{"formula": "RaSrGa4O8", "sg": "Imm2", "case": "at 300 K", "xc": "ML-r²SCAN+U", "lattice thermal conductivity (c) [W/(m K)]": 2.28}
{"formula": "hexagonal SrMg3Se4", "sg": "P-62c, no. 190", "xc": "ML-r²SCAN", "electron mass (along c) [m_e]": 0.31}
{"formula": "LiBe2AlS4", "sg": "I-42m", "case": "at 300 K", "xc": "ML-r²SCAN+rVV10", "isochoric heat capacity [MJ/(m³ K)]": 1.98}
{"formula": "cubic Cs4(O2)6Cl", "sg": "Im-3, no. 204", "xc": "ML-r²SCAN", "electron density of states mass [m_e]": 3.6}
{"formula": "ZrPdGe", "sg": "F-43m", "case": "at 300 K", "xc": "ML-r²SCAN", "median lifetime (heat carriers) [ps]": 17.3}
{"formula": "tetragonal CsOsC3O3Cl3", "sg": "I4mm, no. 107", "xc": "ML-r²SCAN", "distance to the next conduction band [eV]": 0.03}
{"formula": "cubic RuAu2Zn", "sg": "Fm-3m, no. 225", "xc": "ML-r²SCAN", "reflectance (550 nm) [%]": 57.4}
{"formula": "TiTeZn2", "sg": "F-43m", "xc": "ML-r²SCAN", "lowest plasmon [eV]": 15.3}
{"formula": "monoclinic In3SnBiPd12Pt3", "sg": "Cm, no. 8", "xc": "ML-r²SCAN", "elastic constant (C44) [GPa]": 55.2}
{"formula": "triclinic C7TiO16", "sg": "P-1, no. 2", "xc": "ML-r²SCAN", "highest polar longitudinal frequency [cm-1]": 1809}
{"formula": "AlAs/AlAsP (P content 18.75%) heterojunction, pseudomorphic on Ge(001)", "xc": "ML-HSE06 + SOC", "predicted second layer's gap [eV]": 1.87}
{"formula": "CsAlO2", "sg": "Cmcm", "xc": "ML-r²SCAN", "total infrared intensity [km/mol]": 2085}
{"formula": "tetragonal Hf4Ga5Al", "sg": "P4/m, no. 83", "xc": "ML-r²SCAN", "highest plasma frequency [eV]": 4.17}
{"formula": "orthorhombic NaAu2Tl", "sg": "Pmma, no. 51", "xc": "ML-r²SCAN", "colour CIELAB (L*)": 84.8}
{"formula": "monoclinic YPrNbN3", "sg": "P21/m, no. 11", "xc": "ML-r²SCAN", "lowest plasma frequency [eV]": 1.65}
{"formula": "rhombohedral YBi3O6", "sg": "R3, no. 146", "xc": "ML-r²SCAN", "cohesive energy [eV/atom]": 4.67}
{"formula": "tetragonal Mo3Fe10Al20Zr6", "sg": "I4/mmm, no. 139", "xc": "ML-r²SCAN", "volume [Å³ per atom]": 15.0}
{"formula": "monoclinic TaNi3O8", "sg": "Cm, no. 8", "xc": "ML-r²SCAN+U", "distance to the next valence band of its spin [eV]": 0.170}
{"formula": "orthorhombic NiPdAl2", "sg": "Pmmn, no. 59", "xc": "ML-r²SCAN", "remark": "probably metallic, and in good metals electrons carry most of the heat", "minimum lattice thermal conductivity [W/(m K)]": 1.22}
{"formula": "monoclinic PtSr2Zn2", "sg": "P21/m, no. 11", "xc": "ML-r²SCAN", "mean interband ε2 from 800 to 2500 nm": 32.3}
{"formula": "Au(111) coating on SrO(110)", "xc": "ML-r²SCAN+rVV10", "remark": "this method failed a lab check", "contact angle [degrees]": 89}
{"formula": "orthorhombic IrP3O9", "sg": "C2221, no. 20", "xc": "ML-r²SCAN+U shifted to the HSE06 gap", "refractive index at 589 nm": 1.72}
{"formula": "orthorhombic Sc2ZrPd5", "sg": "Pbam, no. 55", "xc": "ML-r²SCAN", "width of hyperbolic range [eV]": 0.000}
{"formula": "Al2SiSb", "sg": "Pmc21", "xc": "ML-r²SCAN", "cohesive energy with spin-orbit coupling [eV/atom]": 3.61}